Q: What does ML-r²SCAN with HSE06 band edges give for a substitutional Ag impurity at the Cd site in monoclinic Cu2CdSnSe3S (Cm) (Δμ at the growth limit of lowest defect ΔH_f) (remark: further charges may be stable)?
A: The formation energy with the Fermi level at midgap is 0.4 eV.

Task: estimate the ML-r²SCAN with HSE06 band edges result for interstitial H in La2GaN3 (C2/c) (in the growth that favours it most) (remark: further charges may be stable).
Answer: formation energy with the Fermi level at midgap 0.6 eV

Task: estimate the ML-r²SCAN with HSE06 band edges result for a substitutional S impurity at the F site in monoclinic Ga3F8 (C2/c) (Δμ at the growth limit of lowest defect ΔH_f) (remark: further charges may be stable).
Answer: formation energy with the Fermi level at midgap 1.9 eV

Q: What does an ML model of the study of a defect (r²SCAN, against HSE06's band edges) give for a substitutional Cl impurity at the Te site in trigonal Na2BaTe2 (P-3m1) (remark: further charges may be stable)?
A: The ΔE_f of the defect at midgap under optimal growth conditions for its formation is -0.2 eV.

Task: estimate the ML-r²SCAN with HSE06 band edges result for a substitutional Al impurity at the Sn site in rhombohedral RbSn2(PO4)3 (R-3) (Δμ at the growth limit of lowest defect ΔH_f) (remark: further charges may be stable).
Answer: formation energy with the Fermi level at midgap 0.5 eV

Task: estimate the ML-r²SCAN+rVV10 with HSE06 band edges result for P on As's site in CdAs2 (I4122) (in the growth that favours it most) (remark: further charges may be stable).
Answer: formation energy with the Fermi level at midgap 0.1 eV

Task: estimate the ML-r²SCAN+rVV10 with HSE06 band edges result for Pm on Te's site in PbTe (Fm-3m) (in the growth that favours it most) (remark: further charges may be stable).
Answer: formation energy with the Fermi level at midgap 1.8 eV

Q: What does ML-r²SCAN with HSE06 band edges give for a substitutional Ca impurity at the Ba site in trigonal Ba3ZnNb2O9 (P-3m1) (Δμ at the growth limit of lowest defect ΔH_f) (remark: further charges may be stable)?
A: The formation energy with the Fermi level at midgap is 0.9 eV.

Q: What does ML-r²SCAN+rVV10 with HSE06 band edges give for a vacant Se site in rhombohedral Bi2Se2Te (R3m) (Δμ at the growth limit of lowest defect ΔH_f) (remark: further charges may be stable)?
A: The formation energy with the Fermi level at midgap is 0.7 eV.

Task: estimate the ML model of the study of a defect (r²SCAN, against HSE06's band edges) result for Te on Se's site in Al4C2SeS (I-4) (remark: further charges may be stable).
Answer: ΔE_f of the defect at midgap under optimal growth conditions for its formation 0.7 eV

Task: estimate the ML model of the study of a defect (r²SCAN, against HSE06's band edges) result for a substitutional Mg impurity at the In site in hexagonal InAlO3 (P63/mmc) (remark: further charges may be stable).
Answer: ΔE_f of the defect at midgap under optimal growth conditions for its formation 0.8 eV

Task: estimate the ML model of the study of a defect (r²SCAN+rVV10, against HSE06's band edges) result for interstitial H in Hg2CdTe2S (Cmc21) (remark: further charges may be stable).
Answer: ΔE_f of the defect at midgap under optimal growth conditions for its formation 1.0 eV

Q: What does ML-r²SCAN+rVV10 with HSE06 band edges give for a Sr self-interstitial in orthorhombic SrS (Pnma) (Δμ at the growth limit of lowest defect ΔH_f) (remark: further charges may be stable)?
A: The formation energy with the Fermi level at midgap is 2.5 eV.

Task: estimate the ML-r²SCAN+rVV10 with HSE06 band edges result for a vacant Si site in monoclinic Li2InSiTe2Se2 (C2) (Δμ at the growth limit of lowest defect ΔH_f) (remark: further charges may be stable).
Answer: formation energy with the Fermi level at midgap 2.0 eV

Task: estimate the ML model of the study of a defect (r²SCAN, against HSE06's band edges) result for interstitial P in SrCa2O3 (P-3m1) (remark: further charges may be stable).
Answer: ΔE_f of the defect at midgap under optimal growth conditions for its formation 5.1 eV

Q: What does ML-r²SCAN with HSE06 band edges give for a vacant O site in tetragonal LaAsO4 (I41/amd) (Δμ at the growth limit of lowest defect ΔH_f) (remark: further charges may be stable)?
A: The formation energy with the Fermi level at midgap is 0.7 eV.

Q: What does ML-r²SCAN with HSE06 band edges give for a substitutional Pm impurity at the Ga site in chalcopyrite Ga0.5Al0.5P (Δμ at the growth limit of lowest defect ΔH_f) (remark: further charges may be stable)?
A: The formation energy with the Fermi level at midgap is 2.6 eV.

Q: What does ML-r²SCAN with HSE06 band edges give for a substitutional C impurity at the N site in tetragonal MgGa2GeN4 (I-42m) (Δμ at the growth limit of lowest defect ΔH_f) (remark: further charges may be stable)?
A: The formation energy with the Fermi level at midgap is 2.6 eV.

Q: What does an ML model of the study of a defect (r²SCAN+rVV10, against HSE06's band edges) give for a Ga interstitial in orthorhombic Ag2SnTe2Se (Cmc21) (remark: further charges may be stable)?
A: The ΔE_f of the defect at midgap under optimal growth conditions for its formation is 1.6 eV.

Q: What does ML-r²SCAN+rVV10 with HSE06 band edges give for a vacant Te site in monoclinic ZnAlAsTe (C2) (Δμ at the growth limit of lowest defect ΔH_f) (remark: further charges may be stable)?
A: The formation energy with the Fermi level at midgap is 2.6 eV.

Q: What does ML-r²SCAN with HSE06 band edges give for a vacant Se site in orthorhombic CsSmMgSe3 (Cmcm) (Δμ at the growth limit of lowest defect ΔH_f) (remark: further charges may be stable)?
A: The formation energy with the Fermi level at midgap is 0.8 eV.

Q: What does an ML model of the study of a defect (r²SCAN, against HSE06's band edges, with one trapped carrier's self-interaction removed) give for a H interstitial in monoclinic SnGe2O6 (C2/c) (remark: further charges may be stable)?
A: The ΔE_f of the defect at midgap under optimal growth conditions for its formation is -0.5 eV.

Q: What does an ML model of the study of a defect (r²SCAN, against HSE06's band edges) give for interstitial P in AlTaO4 (I41md) (remark: further charges may be stable)?
A: The ΔE_f of the defect at midgap under optimal growth conditions for its formation is 0.9 eV.

Task: estimate the ML-r²SCAN+rVV10 with HSE06 band edges result for interstitial Te in Cd4TeS3 (P-43m) (in the growth that favours it most) (remark: further charges may be stable).
Answer: formation energy with the Fermi level at midgap 2.0 eV

Task: estimate the ML-r²SCAN with HSE06 band edges result for a H interstitial in orthorhombic MgSe2O5 (Pbcn) (Δμ at the growth limit of lowest defect ΔH_f) (remark: further charges may be stable).
Answer: formation energy with the Fermi level at midgap 1.3 eV

Q: What does ML-r²SCAN with HSE06 band edges give for a substitutional Mg impurity at the Na site in triclinic KNa2P3O9 (P-1) (Δμ at the growth limit of lowest defect ΔH_f) (remark: further charges may be stable)?
A: The formation energy with the Fermi level at midgap is 0.5 eV.

Q: What does an ML model of the study of a defect (r²SCAN, against HSE06's band edges) give for a H interstitial in rhombohedral Ga2O3 (R-3c) (remark: further charges may be stable)?
A: The ΔE_f of the defect at midgap under optimal growth conditions for its formation is 0.5 eV.

Q: What does an ML model of the study of a defect (r²SCAN, against HSE06's band edges) give for a H interstitial in cubic InSb (F-43m) (remark: further charges may be stable)?
A: The ΔE_f of the defect at midgap under optimal growth conditions for its formation is 1.6 eV.

Q: What does ML-r²SCAN+rVV10 with HSE06 band edges give for a substitutional Cl impurity at the Se site in orthorhombic SeO2 (Pbca) (Δμ at the growth limit of lowest defect ΔH_f) (remark: further charges may be stable)?
A: The formation energy with the Fermi level at midgap is 1.8 eV.

Task: estimate the ML model of the study of a defect (r²SCAN+rVV10, against HSE06's band edges) result for Nb on V's site in V2O5 (Pnma) (remark: further charges may be stable).
Answer: ΔE_f of the defect at midgap under optimal growth conditions for its formation 1.0 eV

Task: estimate the ML-r²SCAN+rVV10 with HSE06 band edges result for a vacant O site in hexagonal ZnO (P63mc) (Δμ at the growth limit of lowest defect ΔH_f) (remark: further charges may be stable).
Answer: formation energy with the Fermi level at midgap 0.3 eV

Q: What does ML-r²SCAN with HSE06 band edges give for a vacant Ga site in monoclinic MgGa2O4 (C2) (Δμ at the growth limit of lowest defect ΔH_f) (remark: further charges may be stable)?
A: The formation energy with the Fermi level at midgap is 5.4 eV.